Estimated by a model fitted to DFT

film of InGaO3(0001) on BP(111)B | ML-r2SCAN+rVV10 | work per unit area to separate the interface into two free surfaces: 1.84 J m⁻²
Pm-3m LuPd(100) on Pnma TiSi(001) | ML-r2SCAN+rVV10 | work per unit area to separate the interface into two free surfaces: 2.78 J m⁻²
film of LaN(100) on SnO2(101) | ML-r2SCAN+rVV10 | work per unit area to separate the interface into two free surfaces: 2 J m⁻²
film of CaO(100) on GaGeTe(0001) | ML-r2SCAN+rVV10 | work per unit area to separate the interface into two free surfaces: 0.35 J m⁻²
film of CaWO4(101) on ZnSiN2(120) | ML-r2SCAN+rVV10 | work per unit area to separate the interface into two free surfaces: 1.19 J m⁻²
film of Ti3AlC(111) on CaPtF6(01-12) | ML-r2SCAN+rVV10 (remark: this method failed a lab check: work of separation) | work per unit area to separate the interface into two free surfaces: 4.8 J m⁻²
Rh(111)/Pd-terminated PdCoO2(0001) | ML-r2SCAN+rVV10 (remark: this method has passed no lab check, and failed one on pairs that react) | reversible work per unit area to separate the interface into two free surfaces: 4.67 J m⁻²
film of Sn(110) on KLaS2(10-11) | ML-r2SCAN+rVV10 (remark: this method failed a lab check: work of separation) | work per unit area to separate the interface into two free surfaces: 0.54 J m⁻²
P63/mmc Ti(10-10) on P-3m1 CaMg2Sb2(10-11) | ML-r2SCAN+rVV10 (remark: this method failed a lab check: work of separation) | work per unit area to separate the interface into two free surfaces: 1.72 J m⁻²
film of ZrN(100) on TiSi2(010) (Cmcm) | ML-r2SCAN+rVV10 | work per unit area to separate the interface into two free surfaces: 2.43 J m⁻²
P4/mbm Nb3Si2(100) on P63/mmc PtSb(10-10) | ML-r2SCAN+rVV10 | work per unit area to separate the interface into two free surfaces: 2.52 J m⁻²
film of Cu(110) on AuSn(10-10) | ML-r2SCAN+rVV10 | work per unit area to separate the interface into two free surfaces: 2.23 J m⁻²
film of AlB2-type YSi2(11-20) on SrY2O4(100) | ML-r2SCAN+rVV10 (remark: this method failed a lab check: work of separation) | work per unit area to separate the interface into two free surfaces: 0.67 J m⁻²
film of SrPd5(11-21) on Nb5Si3(110) | ML-r2SCAN+rVV10 | work per unit area to separate the interface into two free surfaces: 3.84 J m⁻²
film of InTe(111) on TiAl3(112) | ML-r2SCAN+rVV10 | work per unit area to separate the interface into two free surfaces: 1.27 J m⁻²
film of ZrGe2(001) on MgAg(110) | ML-r2SCAN+rVV10 | work per unit area to separate the interface into two free surfaces: 1.74 J m⁻²
film of TaO2(110) on MgAl2C2(0001) | ML-r2SCAN+rVV10 (remark: this method failed a lab check: work of separation) | work per unit area to separate the interface into two free surfaces: 1.63 J m⁻²
film of Sr2Ru3O10(100) on SrBi2Ta2O9(110) | ML-r2SCAN+rVV10 (remark: this method failed a lab check: work of separation) | work per unit area to separate the interface into two free surfaces: 1.29 J m⁻²
film of YZn(100) on YbIn(100) | ML-r2SCAN+rVV10 | work per unit area to separate the interface into two free surfaces: 2.48 J m⁻²
film of FePd(101) on Mo5Si3(101) | ML-r2SCAN+rVV10 | work per unit area to separate the interface into two free surfaces: 3.9 J m⁻²
Pm-3m MgPd(110) on P41212 Ti5Si4(001) | ML-r2SCAN+rVV10 | work per unit area to separate the interface into two free surfaces: 2.39 J m⁻²
film of V3B2(110) on TiPtGe(110) | ML-r2SCAN+rVV10 (remark: this method failed a lab check: work of separation) | work per unit area to separate the interface into two free surfaces: 4.8 J m⁻²
film of NdScO3(001) on CuInSe2(110) | ML-r2SCAN+rVV10 | work per unit area to separate the interface into two free surfaces: 1.16 J m⁻²
R-3c CaCO3(0001) on R-3c Ga2O3(0001) | ML-r2SCAN+rVV10 | work per unit area to separate the interface into two free surfaces: 1.18 J m⁻²
I4/mmm Sr3Ti2O7(001) on P-3m1 AgScSe2(10-14) | ML-r2SCAN+rVV10 | work per unit area to separate the interface into two free surfaces: 0.86 J m⁻²
film of Ac(100) on Al(110) | ML-r2SCAN+rVV10 | work per unit area to separate the interface into two free surfaces: 2.16 J m⁻²
film of hexagonal Co(0001) on Nb4O5(201) | ML-r2SCAN+rVV10 | work per unit area to separate the interface into two free surfaces: 2.76 J m⁻²
film of Sr2Nb5O9(001) on tetragonal YSi2(001) | ML-r2SCAN+rVV10 | work per unit area to separate the interface into two free surfaces: 1.54 J m⁻²
film of AlGaAs2(100) [zincblende (110)] on SiC(110) (F-43m) | ML-r2SCAN+rVV10 | work per unit area to separate the interface into two free surfaces: 1.79 J m⁻²
film of TiRu(100) on ZrGeO4(001) | ML-r2SCAN+rVV10 (remark: this method failed a lab check: work of separation) | work per unit area to separate the interface into two free surfaces: 3.46 J m⁻²
film of TaBO4(100) on ThO2(110) | ML-r2SCAN+rVV10 | work per unit area to separate the interface into two free surfaces: 1.2 J m⁻²
film of CaMg2Sb2(0001) on K3Sb(0001) | ML-r2SCAN+rVV10 | work per unit area to separate the interface into two free surfaces: 0.52 J m⁻²